Formula; Symmetry; System; Theory; Remark; Result
amorphous Ti32Mg27Al23B18 oxide; -; -; ML-r²SCAN with HSE06's shift; "a learned potential made the glass; this method failed a lab check"; estimated E_g (Tauc) 4.40 eV
P2/c InNbO4(010) on P63/mmc Li3P(0001); -; -; ML-r²SCAN+rVV10; this method failed a lab check; ideal work of separation 1.26 J/m^2
Pb3Na6As4O16; R3m, #160; -; ML-r2SCAN; -; ΔE_f -1.70 eV/atom
Al0.4375Ga0.5625As/Al0.375Ga0.625P on GaAs(001); -; -; ML-HSE06 + SOC; this method failed a lab check; valence-band edge of the first layer above that of the second layer 0.27 eV
amorphous Sb83Zr9B8 oxynitride with 37% N; -; -; ML-r²SCAN+rVV10; a learned potential made the glass; dens. 5.66 g cm⁻³
Ac3TlTe6; Cmc21; (010) surface; ML-r²SCAN+rVV10; -; γ_surf 0.50 J/m^2
Mg2Sc6CO; Fm-3m, #225; -; ML-r2SCAN; -; ΔE_f -0.90 eV/atom
BaSi5O11; Pnma, #62; -; ML-r2SCAN; -; shear modulus 38.6 GPa
Pr3GdO6; R-3; (21-34) surface; ML-r2SCAN; 4f levels left out; ionisation energy 4.18 eV
Co(0001) on NbB(010) (CrB structure); -; -; ML-r²SCAN+rVV10; this method failed a lab check; ideal work of separation 4.45 J/m^2
Y3Cu2Zn2; I4/mmm; (112) surface; ML-r2SCAN; -; γ_surf 1.25 J/m^2
Ti2Hf3Sr2Se4S12; R3, #146; point defect Hf_{Sr}; ML-r²SCAN+rVV10 with HSE06 band edges; further charges may be stable; (+/0) thermodynamic transition level above the valence band edge 1.46 eV
NbSi3S2Br5Cl3; P-1, #2; -; ML-r²SCAN+rVV10; -; incompressibility 11.8 GPa
Co7Te4O12Cl6; C2/c, #15; -; ML-r²SCAN+U; -; estimated bandgap 3.09 eV
Be2GeSe; Cmmm, #65; (0 1 0) face; ML-r²SCAN+rVV10; -; γ_surf 0.42 J/m^2
Rb4GeSiSe6; P1, #1; -; ML-r²SCAN+rVV10; -; electron effective mass 1.73 m_e